Properties predicted by machine learning for real and hypothetical materials (not simulated directly)

ThBi (Fm-3m, No. 225)
functional: ML-r2SCAN
Pugh ratio (K/G): 2.65

NiGa3Zn4 (I4/mmm, No. 139)
functional: ML-r2SCAN
Pugh ratio (K/G): 3.37

Sc3Mn3In3Fe2Ni4Rh5 (Pmmm, No. 47)
functional: ML-r2SCAN
Pugh ratio (K/G): 2.19

Sc2Cu7Sn2Au3 (P-4m2, No. 115)
functional: ML-r2SCAN
Pugh ratio (K/G): 3.36

Sr3Dy4S3O6 (R32, No. 155)
functional: ML-r2SCAN
Pugh ratio (K/G): 2.05

Ti3NiSb3 (R-3m)
functional: ML-r2SCAN
Pugh ratio (K/G): 1.85

Ti2SiMoW (R3m, No. 160)
functional: ML-r2SCAN
Pugh ratio (K/G): 2.33

ScPd18Pb9 (Cmmm, No. 65)
functional: ML-r2SCAN
Pugh ratio (K/G): 3.96

Ba3AlGaSb2P2 (P4mm)
functional: ML-r²SCAN+rVV10
Pugh ratio (K/G): 2.02

CaH2 (P4_2/mnm, No. 136)
functional: ML-r2SCAN
Pugh ratio (K/G): 1.62

Ta8ZnCo2GeC3 (P-6m2, No. 187)
functional: ML-r2SCAN
Pugh ratio (K/G): 2.09

Y2OW (P4/nmm, No. 129)
functional: ML-r2SCAN
Pugh ratio (K/G): 1.74

Sr3Pd (Cmcm, No. 63)
functional: ML-r2SCAN
Pugh ratio (K/G): 1.85

Ca4Zn3 (I4/mmm, No. 139)
functional: ML-r2SCAN
Pugh ratio (K/G): 1.51

Zr8Al5Co3Ge3 (P6_3, No. 173)
functional: ML-r2SCAN
Pugh ratio (K/G): 1.63

Ca2TiNbO6 (P2_1/m, No. 11)
functional: ML-r²SCAN+U
Pugh ratio (K/G): 1.96

SrGa2HfO6 (R3)
functional: ML-r2SCAN
Pugh ratio (K/G): 2.34

Ba2SnBiAs (P2_1/m, No. 11)
functional: ML-r²SCAN+rVV10
Pugh ratio (K/G): 3.58

Ce2Mg3Al14Ag3 (C2/m)
functional: ML-r2SCAN
Pugh ratio (K/G): 1.83

V4AlSnN2 (P-6m2)
functional: ML-r2SCAN
Pugh ratio (K/G): 1.50

AgCrGeSe3 (Cmcm, No. 63)
functional: ML-r2SCAN
Pugh ratio (K/G): 2.03

TiPd12Pt3 (Pmmm, No. 47)
functional: ML-r2SCAN
Pugh ratio (K/G): 3.29

Ti5Rh6In (P2/m, No. 10)
functional: ML-r2SCAN
Pugh ratio (K/G): 2.68

LaBiMo2S8 (P-1, No. 2)
functional: ML-r²SCAN+rVV10
Pugh ratio (K/G): 1.98